Surrogate-model predictions for real and hypothetical materials (not first-principles results).

GaAl$_2$P$_3$ (space group Cc, monoclinic), Mg substitutional on Ga (Mg$_\text{Ga}$), in the growth environment that most promotes this defect by ML-r²SCAN with HSE06 band edges (remark: further charges may be stable) => formation energy with Fermi level at valence band top (charge 0) 1.7 eV
Ba4NP2 (space group I-42d) by ML-r²SCAN+rVV10 => states at Fermi level 0.8 per eV per atom
Ag$_3$Sn (space group Pm$\bar{3}$m, cubic), neutral Sn vacancy (V$_\text{Sn}$), in the tin-rich limit by ML-DFT (r2SCAN) => unrelaxed formation energy 0.8 eV
VW$_2$Ir$_9$ (space group P4/mmm, tetragonal) by ML-DFT (r2SCAN) => largest spin moment within a sphere 0.8 μB
C$_4$Br$_{10}$ClF$_2$N (space group P2$_1$/c, monoclinic) by ML-r²SCAN+rVV10 shifted to the HSE06 gap => birefringence at 589 nm 0.14
EuTl$_2$ (space group P$\bar{3}$m1, trigonal) by ML-DFT (r2SCAN) => elastic constant (C11) 62 GPa
LiMgPaS4 (space group Imma) by ML-r²SCAN+rVV10 and r²SCAN => strongest infrared line 251 cm-1
InSn2Bi (space group I4/mmm) by ML-r²SCAN+rVV10 => daylight through a 10 nm film 13 %